# Values estimated by a neural network for real and hypothetical materials

With ML-r²SCAN+rVV10, we obtain for Fe (110) in contact with C-terminated W2C (110) (remark: this method failed a lab check) a reversible work per unit area to separate the interface into two free surfaces of 3.91 J/m^2. With ML-r²SCAN+rVV10, we obtain for MgSn(C2S4)F·H2S (P-1, No. 2) (remark: without LO-TO splitting) a maximum zone-center phonon frequency (no LO-TO splitting) of 3237 cm^-1. With ML-r²SCAN+rVV10, we obtain for LaMgAuTe3 (P21/m) an incompressibility of 47.1 GPa. With ML-HSE, we obtain for hafnium-site niobium in HfSnO4 (Cmmm, No. 65) (remark: further charges may be stable) a trap level E_t − E_v (+/0) of 3.23 eV. With ML-r²SCAN, we obtain for amorphous N41Al34B13Sc12 oxide (remark: a learned potential made the glass) a static dielectric constant of 7.7. With ML-r²SCAN, we obtain for Sn5As4Te (I4/mmm, No. 139) an incompressibility of 63 GPa. With ML-HSE, we obtain for the KSr2VO5(100) surface (I4/mcm, No. 140) (from the bulk band edges) an ionization potential (IP) of 3.81 eV. With ML-HSE, we obtain for the Hg6AsP3H4O16(010) surface (P-1, No. 2) (from the bulk band edges) an ionization potential (IP) of 7.50 eV.